| Crystal | Symmetry | Functional | Highest piezoelectric harvester figure of merit [GPa] |
|---|---|---|---|
| Mg2SnGeP4 | Pmn21 | ML-r²SCAN | 0.65 |
| VP2O7 | Fdd2 | ML-r2SCAN+U and HSE06 | 1.74 |
| Na2CdSnS4 | Pc | ML-r2SCAN+rVV10 and r2SCAN | 6.47 |
| α-lithium magnesium nitride | F4̄3m | ML-r²SCAN | 0.63 |
| ZnIn2Te2S2 | C2 | ML-r2SCAN+rVV10 and r2SCAN | 0.62 |
| LiCu₂AsS₄ | I4̄2m | ML-r2SCAN+rVV10 and r2SCAN | 0.20 |
| GeSb4Se8 | F-43m | ML-r2SCAN+rVV10 and r2SCAN | 0.42 |
| La₃AgHfS₇ | P6₃ | ML-r²SCAN | 3.08 |
| C7H14N4O5S | P1 | ML-r²SCAN | 1.46 |
| ordered BeSn₀.₅Ge₀.₅As₂ | I4̄2m | ML-r²SCAN | 0.17 |
| FeTm₅O₈(OH)₂ | C2 | ML-r²SCAN | 0.41 |
| Sc₃CrS₆ | Cmc2₁ | ML-r2SCAN+rVV10 and r2SCAN | 0.73 |
| ordered CaSn₀.₅Si₀.₅As₂ | I4̄ | ML-r²SCAN | 25.33 |
| MgCoAlSe₄ | I4̄ | ML-r2SCAN+rVV10 and r2SCAN | 0.64 |
| Tl₃NbSe₄ | I4̄3m | ML-r2SCAN+rVV10 and r2SCAN | 6.62 |
| LiBeN | F4̄3m | ML-r²SCAN | 2.47 |